compound	space group	case	functional	VBM depth below vacuum [eV]
MgHfNaKS$_{4}$	P2$_{1}$, no. 4	(110) slab	ML-r2SCAN+rVV10	4.94